ZrCuNaSe3 [Pnma, orthorhombic] | ML-r²SCAN+rVV10 | K_0: 40 GPa